Machine-learning estimates, not calculations

ML-predicted r2SCAN+rVV10 predicts that a ZrSiS (001)/cubic TaN (100) junction has a separation work of 1.33 J/m2.